Estimates for ideal, clean interfaces

{"formula": "Pm-3m Ni3Ge(111) on R-3m Bi4Se3(0001)", "xc": "estimated r²SCAN+rVV10", "ideal work of separation [J m-2]": 1.22}
{"formula": "Fm-3m Cu(111) on F-43m TbNiSb(110)", "xc": "estimated r²SCAN+rVV10", "remark": "this method failed a lab check: work of separation", "ideal work of separation [J m-2]": 2.31}
{"formula": "film of CaS(100) (Fm-3m) on NaErS2(10-14) (R-3m)", "xc": "estimated r²SCAN+rVV10", "ideal work of separation [J m-2]": 1.16}
{"formula": "film of YSi2(10-11) (P6/mmm) on Ni3N(0001) (P6322)", "xc": "estimated r²SCAN+rVV10", "ideal work of separation [J m-2]": 3.54}
{"formula": "film of ZrMo2(100) (Fd-3m) on SmSF(001) (P4/nmm)", "xc": "estimated r²SCAN+rVV10", "remark": "this method failed a lab check: work of separation", "ideal work of separation [J m-2]": 2.41}
{"formula": "Fm-3m TaN(100) on Pnma TiSi(210)", "xc": "estimated r²SCAN+rVV10", "ideal work of separation [J m-2]": 2.15}
{"formula": "Pnma PrScO3(100) on R-3 CaSnO3(10-14)", "xc": "estimated r²SCAN+rVV10", "ideal work of separation [J m-2]": 2.18}
{"formula": "film of TiTc(110) (Pm-3m) on Ti2O(10-10) (P-3m1)", "xc": "estimated r²SCAN+rVV10", "ideal work of separation [J m-2]": 4.81}
{"formula": "P-3m1 BaMg2P2(0001) on Pm-3m LaAlO3(110)", "xc": "estimated r²SCAN+rVV10", "ideal work of separation [J m-2]": 1.09}
{"formula": "Rh(001) on Pd2Si(0001) (Fe2P structure)", "xc": "estimated r²SCAN+rVV10", "remark": "this method has passed no lab check, and failed one on pairs that react", "ideal work of separation [J m-2]": 3.73}
{"formula": "film of Hf2S(0001) (P63/mmc) on Ge4As2Te7(0001) (R-3m)", "xc": "estimated r²SCAN+rVV10", "remark": "this method failed a lab check: work of separation", "ideal work of separation [J m-2]": 2.26}
{"formula": "film of PdGa(100) (P213) on SrNiF6(10-10) (R-3m)", "xc": "estimated r²SCAN+rVV10", "remark": "this method failed a lab check: work of separation", "ideal work of separation [J m-2]": 1.72}